* amorphous Si0.74Ta0.15Ge0.11O2.075: ML-r2SCAN+rVV10 (remark: a learned potential made the glass) density 3.18 g/cm³
* amorphous Ga0.08As0.06Se0.86: ML-r2SCAN+rVV10 (remark: a learned potential made the glass) density 4.32 g/cm³
* amorphous AlMgBOxNy (Al:Mg:B = 75:18:7, O:N = 67:33): ML-r2SCAN+rVV10 (remark: a learned potential made the glass) density 2.96 g/cm³
* amorphous B0.72Al0.28O1.5: ML-r2SCAN+rVV10 (remark: a learned potential made the glass) density 2.12 g/cm³
* amorphous Hf0.49Sr0.39Al0.12O1.55: ML-r2SCAN+rVV10 (remark: a learned potential made the glass) density 6.65 g/cm³
* Fe0.69Co0.17Ti0.1Si0.04 glass: ML-r2SCAN meta-GGA (remark: a learned potential made the glass) density 7.39 g/cm³
* amorphous As0.43Sb0.27Te0.3: ML-r2SCAN+rVV10 (remark: a learned potential made the glass) density 5.61 g/cm³
* Fe0.48Co0.32Ga0.2 glass: ML-r2SCAN meta-GGA (remark: a learned potential made the glass) density 8.08 g/cm³
* amorphous Ta0.86La0.08Sr0.06O2.33: ML-r2SCAN+rVV10 (remark: a learned potential made the glass) density 7.36 g/cm³
* amorphous GeYOxNy (Ge:Y = 86:14, O:N = 54:46): ML-r2SCAN+rVV10 (remark: a learned potential made the glass) density 4.80 g/cm³
* amorphous Zr–Te (70 at.% Zr and 30 at.% Te): ML-r2SCAN meta-GGA (remark: a learned potential made the glass) density 6.61 g/cm³
* amorphous B0.48Mg0.36Si0.12P0.04O1.42: ML-r2SCAN+rVV10 (remark: a learned potential made the glass) density 2.45 g/cm³
* amorphous Si0.37B0.36Na0.27O1.415: ML-r2SCAN+rVV10 (remark: a learned potential made the glass) density 2.18 g/cm³
* FeYSi glass (atomic ratio Fe:Y:Si = 70:17:13): ML-r2SCAN meta-GGA (remark: a learned potential made the glass) density 6.31 g/cm³
* amorphous Cu0.42Si0.06N0.52: ML-r2SCAN meta-GGA (remark: a learned potential made the glass) density 4.98 g/cm³
* Fe0.66B0.27P0.07 glass: ML-r2SCAN meta-GGA (remark: a learned potential made the glass) density 6.97 g/cm³
* amorphous Si58Ni24Al18 oxide: ML-r2SCAN+rVV10 (remark: a learned potential made the glass) density 2.77 g/cm³
* amorphous SnTiCaOxNy (Sn:Ti:Ca = 61:26:13, O:N = 53:47): ML-r2SCAN+rVV10 (remark: a learned potential made the glass) density 5.50 g/cm³
* amorphous Hf0.4Al0.37La0.15Ti0.08O1.74: ML-r2SCAN+rVV10 (remark: a learned potential made the glass) density 6.55 g/cm³
* amorphous Ge0.06Sb0.13Te0.81: ML-r2SCAN+rVV10 (remark: a learned potential made the glass) density 5.75 g/cm³
* amorphous HfTiOxNy (Hf:Ti = 81:19, O:N = 78:22): ML-r2SCAN+rVV10 (remark: a learned potential made the glass) density 8.84 g/cm³
* amorphous Si0.17Te0.14Se0.69: ML-r2SCAN+rVV10 (remark: a learned potential made the glass) density 4.05 g/cm³
* amorphous AlBSiOxNy (Al:B:Si = 49:29:22, O:N = 90:10): ML-r2SCAN+rVV10 (remark: a learned potential made the glass) density 2.60 g/cm³
* amorphous Ta0.4Hf0.28Zr0.24Al0.08O2.16: ML-r2SCAN+rVV10 (remark: a learned potential made the glass) density 7.47 g/cm³
* amorphous B80Al20 oxide: ML-r2SCAN+rVV10 (remark: a learned potential made the glass) density 2.05 g/cm³
* amorphous Zr51Hf49 oxynitride with 24% N: ML-r2SCAN+rVV10 (remark: a learned potential made the glass) density 7.66 g/cm³
* amorphous Si63Al30Sr7 oxynitride with 48% N: ML-r2SCAN+rVV10 (remark: a learned potential made the glass) density 3.02 g/cm³
* amorphous Ti0.91Mg0.09O1.91: ML-r2SCAN+rVV10 (remark: a learned potential made the glass) density 3.88 g/cm³
* amorphous Ge0.29As0.37Te0.34: ML-r2SCAN+rVV10 (remark: a learned potential made the glass) density 5.19 g/cm³
* amorphous N63Zr37 oxide: ML-r2SCAN+rVV10 (remark: a learned potential made the glass) density 4.09 g/cm³
* amorphous Sr0.5Zn0.23Ba0.15Al0.12O1.06: ML-r2SCAN+rVV10 (remark: a learned potential made the glass) density 4.75 g/cm³
* amorphous HfSiAlOxNy (Hf:Si:Al = 53:26:21, O:N = 86:14): ML-r2SCAN+rVV10 (remark: a learned potential made the glass) density 6.67 g/cm³